According to ML-HSEsol, trigonal Mg₂SeS (P3m1) has an optical dielectric constant of 4.00.
According to ML-DFT-HSE06, tetragonal AlAsS₄ (I4̄) has an optical dielectric constant of 4.85.
According to ML-DFT-HSE06, cubic Ga₄SbAs₃ (P4̄3m) has an optical dielectric constant of 11.7.
According to ML-DFT-r2SCAN, orthorhombic C₈N₂F₄ (P2₁2₁2₁) has a high-frequency dielectric constant ε∞ (r2SCAN) of 2.74.
At the ML-DFT-r2SCAN level, monoclinic Mg₅VAg₃Te₄Se₅ (P2₁) shows a high-frequency dielectric constant ε∞ (r2SCAN) of 6.71.
According to ML-r²SCAN+U and HSE06, triclinic Cu₃CoRh₂O₆ (P1) has an optical dielectric constant of 7.95.
At the ML-DFT-r2SCAN level, monoclinic Ag₂Al₂S₃Se (C2) shows a high-frequency dielectric constant ε∞ (r2SCAN) of 5.44.
At the ML-DFT-r2SCAN level, rhombohedral Mn₃V₉Cr₃PdSe₂₄ (R3) shows a high-frequency dielectric constant ε∞ (r2SCAN) of 16.7.
According to ML-r²SCAN and r²SCAN+rVV10, tetragonal LaMgAlTe₄ (I4̄) has an optical dielectric constant of 8.2.
At the ML-r²SCAN and r²SCAN+rVV10 level, Tm3ScS6 (F222) shows an optical dielectric constant of 5.90.
At the ML-DFT-HSE06 level, Ba4Al6O12S (P21/m) shows an optical dielectric constant of 2.95.
At the ML-DFT-r2SCAN level, rhombohedral GeHgO₃ (R3) shows a high-frequency dielectric constant ε∞ (r2SCAN) of 5.22.
At the ML-r²SCAN+rVV10 and HSE06 level, monoclinic Sc(OH)₂F (P2₁/m) shows an optical dielectric constant of 2.89.
According to ML-DFT-HSE06, Ag5CuB10O18 (P21) has an optical dielectric constant of 3.14.
According to ML-DFT-HSE06, orthorhombic BaSrMnS₃ (Cmcm) has an optical dielectric constant of 4.64.
At the ML-r²SCANh level, monoclinic Li₂PbS₃ (C2) shows an optical dielectric constant of 5.80.
At the ML-DFT-r2SCAN level, TlYF6 (Pmn21) shows a high-frequency dielectric constant ε∞ (r2SCAN) of 2.74.
At the ML-DFT-r2SCAN level, orthorhombic CaLaAlO₄ (P2₁2₁2₁) shows an optical dielectric constant of 3.74.
According to ML-DFT-HSE06, triclinic CeMoF₆ (P1̄) has an optical dielectric constant of 2.43.
According to ML-DFT-HSE06, monoclinic silver metaborate (C2/c) has an optical dielectric constant of 3.50.
At the ML-DFT-HSE06 level, monoclinic Cs₂TeO₂Cl₄ (C2/m) shows an optical dielectric constant of 2.88.
At the ML-r²SCAN+U+rVV10 and HSE06 level, monoclinic (AsO)₂F₄·3H₂O (C2/c) shows an optical dielectric constant of 2.25.
At the ML-DFT-HSE06 level, monoclinic V₂PdO₆ (C2/m) shows an optical dielectric constant of 5.54.
According to ML-DFT-HSE06, triclinic Y₆ZrNb₂F₁₈ (P1̄) has an optical dielectric constant of 3.79.
At the ML-DFT-HSE06 level, cubic Zr₃Ni₄PdF₂₂ (Pm3̄m) shows an optical dielectric constant of 2.26.
According to ML-r²SCAN+U and HSE06, orthorhombic NiFeO(PO₄) (Pnma) has an optical dielectric constant of 3.75.
According to ML-DFT-HSE06, Nb8FeCuO21 (P21) has an optical dielectric constant of 5.56.
According to ML-DFT-r2SCAN, rhombohedral Sr₅Zn₂Ru₂SO₁₃ (R3) has an optical dielectric constant of 5.62.
According to ML-DFT-HSE06, triclinic BaY₂Ge₂O₇F₂ (P1̄) has an optical dielectric constant of 3.07.
At the ML-DFT-r2SCAN level, monoclinic Ac₂Cu₂O₅ (C2/m) shows an optical dielectric constant of 6.05.
According to ML-DFT-r2SCAN, Zn2GaNbN4 (P21) has a high-frequency dielectric constant ε∞ (r2SCAN) of 6.40.
At the ML-DFT-HSE06 level, tetragonal LaNaTa₂O₇ (I4̄m2) shows an optical dielectric constant of 3.93.